formula & symmetry & case & theory & result \\
\hline
HfTiSn(111) slab & Cmce & - & an ML model of the study of adsorption in HSE06+D4 (starting from r²SCAN's structures) & C adsorption energy (HSE06+D4) 0.6 eV \\
L12 Co3Pt(111) slab & - & - & ML-DFT (r2SCAN) & meta-GGA (r2SCAN) adsorption energy for *H -0.6 eV \\
Ba2CaIr(130) slab & Immm & - & ML-DFT (r2SCAN) & meta-GGA (r2SCAN) adsorption energy for *F -2.9 eV \\
Ca7V6O21(20-25) slab & R-3 & - & ML-BEEF-vdW, on RPBE's structures & energy of adsorption Ead of hydrogen at the BEEF-vdW level -0.7 eV \\
LaRh2Al3 & P6/mmm & (21-31) surface & an ML model of the study of adsorption in HSE06+D4 (starting from r²SCAN's structures) & ΔE_ads(OH) at the HSE06-D4 level -1.7 eV \\
Cr3AlP & Pm-3m & (211) surface & ML-DFT (r2SCAN) & DFT-r2SCAN OH adsorption energy -1.4 eV \\
ordered Hf0.5Ti0.5Sn2(010) slab & Cm & - & an ML model of the study of adsorption in HSE06 (starting from r²SCAN+rVV10's structures) & adsorption energy E_ads of H at the HSE06 level -0.6 eV \\
ScHfN2(10-14) slab & R-3m & - & an ML model of the study of adsorption in HSE06+D4 (starting from r²SCAN's structures) & H adsorption energy (HSE06+D4) -0.2 eV \\
W2IrSn3(001) slab & P4mm & - & ML-RPBE & energy of adsorption of CO (GGA-RPBE) -0.4 eV \\
Hf2Ta3Co30Ni25(132) slab & Cmmm & - & an ML model of the study of adsorption in HSE06+D4 (starting from r²SCAN+rVV10's structures) & C adsorption energy (HSE06+D4) 1.8 eV \\
Nb3IrPt2 & P4/mmm & (112) surface & ML-DFT (r2SCAN) & meta-GGA (r2SCAN) adsorption energy for *H -0.9 eV \\
Zr4O2N3(11-21) slab & P63/mmc & - & ML-DFT (r2SCAN) & meta-GGA (r2SCAN) adsorption energy for *H -1.1 eV \\
Lu2Mg3In4Cu2Si3(101) slab & Pnma & - & ML-DFT (r2SCAN) & meta-GGA (r2SCAN) adsorption energy for *F -2.4 eV \\
Ba2InAl4Ge3(10-10) slab & P-62m & - & ML-RPBE & ΔE_N (RPBE) -0.4 eV \\
NiZnBi(10-1) slab & C2/m & - & ML-RPBE & ΔE_H (RPBE) 0.1 eV \\
La4YScIr8(10-11) slab & P-3m1 & - & ML-RPBE & energy of adsorption of CO (GGA-RPBE) -2.5 eV \\
MgNiBiB2Ru(10-10) slab & P63/mmc & - & an ML model of the study of adsorption in HSE06 (starting from r²SCAN+rVV10's structures) & adsorption energy E_ads of O at the HSE06 level -0.5 eV \\
trivanadium tetrasulfide(0001) slab & R-3 & - & an ML model of the study of adsorption in HSE06 (starting from r²SCAN's structures) & adsorption energy E_ads of S at the HSE06 level -1.0 eV \\
Mo5SnP2 & I4/mcm & (001) surface & ML-RPBE & ΔE_N (RPBE) -1.1 eV \\
Y3RuAu2(110) slab & P4/mmm & - & ML-RPBE & ΔE_H (RPBE) -0.8 eV \\
As3CoGa2(010) slab & Cmmm & - & ML-RPBE & ΔE_H (RPBE) 0.0 eV \\
ThPtAl3(001) slab & I4mm & - & an ML model of the study of adsorption in HSE06+D4 (starting from r²SCAN's structures) & ΔE_ads(HCOO) at the HSE06-D4 level -3.5 eV \\
AlFeCu6Ge2(01-12) slab & P-3m1 & - & ML-RPBE & energy of adsorption of CH3 (GGA-RPBE) 0.9 eV \\
CuGa3In2Te2(001) slab & P-4m2 & - & an ML model of the study of adsorption in HSE06 (starting from r²SCAN+rVV10's structures) & adsorption energy E_ads of O at the HSE06 level 1.5 eV \\
YAu11Ga(31-1) slab & C2/m & - & ML-RPBE & ΔE_H (RPBE) 0.0 eV \\
AgTiTe2(10-1) slab & P21/m & - & an ML model of the study of adsorption in HSE06+D4 (starting from r²SCAN's structures) & O adsorption energy (HSE06+D4) -0.4 eV \\
SrAl2Te2S2(011) slab & Cccm & - & an ML model of the study of adsorption in HSE06 (starting from r²SCAN's structures) & CO adsorption energy (HSE06) -0.4 eV \\
CrTaMoO6(101) slab & C2/c & - & ML-BEEF-vdW, on RPBE's structures & BEEF-vdW adsorption energy of CO -0.8 eV \\
TiFe2SnC(102) slab & Cmcm & - & ML-DFT (r2SCAN) & DFT-r2SCAN CO adsorption energy -2.1 eV \\
CaPd5(20-21) slab & P6/mmm & - & an ML model of the study of adsorption in HSE06+D4 (starting from r²SCAN's structures) & O adsorption energy (HSE06+D4) 0.2 eV \\
Li4Mn3Ga5Fe4(010) slab & Cmmm & - & ML-DFT (r2SCAN) & meta-GGA (r2SCAN) adsorption energy for *O -1.1 eV \\
LiTi2S4 & Fd-3m & (100) surface & ML-DFT (r2SCAN) & meta-GGA (r2SCAN) adsorption energy for *N 1.0 eV \\